Predictions of a model fitted to DFT for possibly hypothetical materials (not calculations):

With ML-DFT-r2SCAN, we obtain for MnGa2Si3 (space group Pmm2) a predicted bandgap energy of 0.00 eV.
Calculations on BaPbCr2O5 (space group P2) with ML-r²SCAN+U yield an εs of 19.2.
With ML-r²SCAN with HSE06 band edges, we obtain for Pt3Zn on CdTe(110) (remark: this method failed a lab check) an electron injection barrier of 0.19 eV.
With ML-r²SCAN with HSE06 band edges, we obtain for boron replacing tin (B_{Sn}) in dicalcium stannide (space group Pnma) (remark: further charges may be stable) a (0/-1) charge transition level above the VBM of 0.10 eV.
Calculations on the (100) surface of HfAgSn2 (space group I-4m2) with ML-DFT-r2SCAN yield a vacuum work function of 4.35 eV.
With ML-r²SCAN+rVV10 with HSE06 band edges, we obtain for the Ir(100)–single-layer GaSe interface (remark: this method failed a lab check) an electron injection barrier of 1.11 eV.
With ML-DFT-r2SCAN, we obtain for Sr5GeP2 (space group Pna21) an average linear thermal expansion coefficient at 300 K of 14.4 ×10⁻⁶ K⁻¹.
With ML-r²SCAN with HSE06's shift, we obtain for amorphous Al2O3–Ta2O5–SiO2 (44.7 mol% Al2O3, 30.7 mol% Ta2O5, 24.6 mol% SiO2) (remark: a learned potential made the glass; this method failed a lab check) a predicted Tauc optical gap of 5.00 eV.
With ML-r²SCAN+U, we obtain for MnO(OH) (space group Cc) (at 300 K) a monoisotopic lattice thermal conductivity of 21.7 W/m·K.
With ML-DFT-r2SCAN, we obtain for a neutral missing strontium atom (V_{Sr}) in ordered SrHf0.125Ti0.875O3 (space group I4mm) (under strontium-rich conditions) a defect formation enthalpy ΔHf of 9.21 eV.
Calculations on amorphous Te54Si27Sb14Se5 with ML-r²SCAN+D3 (remark: a learned potential made the glass) yield an energy of formation (E_form) of -0.01 eV atom⁻¹.
With ML-DFT-r2SCAN, we obtain for a dilute Ag solute in W (space group Pm-3n) a ΔH_sol (elemental solute reference) of 2.36 eV.